Machine-learning estimates (not first-principles results)

When amorphous Sb$_{0.39}$Te$_{0.25}$Se$_{0.36}$ is calculated with ML-r²SCAN with HSE06's shift (remark: a learned potential made the glass; this method failed a lab check), the predicted Tauc gap is 1.0 eV.

We ran ML-r²SCAN on the platinum–magnesium anti-site defect pair in rhombohedral PtMgF$_6$ (R$\bar{3}$) (charge: 0) and found that its swap energy ΔE$_{swap}$ for two nearby atoms is 3.0 eV.

When the Zn$_{\mathrm{i}}$ defect in orthorhombic Pb$_2$ZnO$_5$ (Cmcm) is calculated with ML-HSE06 (remark: further charges may be stable), the trap level E$_t$ − E$_v$ (+/0) is 1.3 eV.

When the PtTe/single-layer MoS$_2$ contact is calculated with ML-r²SCAN+rVV10, the unrelaxed work of adhesion is 0.3 J/m².

We ran ML-r²SCAN+rVV10 on amorphous Ge$_{0.82}$Sb$_{0.18}$ (remark: a learned potential made the glass) and found that its formation energy is 0.2 eV/atom.

We ran ML-r²SCAN on monoclinic AlCa$_2$F$_8$ (C2/m) and found that its heat of formation is -3.6 eV/atom.

We ran ML-r²SCAN on orthorhombic VPO$_5$ (Ama2) and found that its clamped-ion permittivity ε$_∞$ computed with the r2SCAN functional is 4.0.

When a-Mg$_2$B$_2$O$_5$ on a GaAs substrate is calculated with ML-r²SCAN with hybrid band edges (remark: a learned potential made the glass; this method failed a lab check), the conduction-band edge of the insulator above that of the semiconductor is 2.9 eV.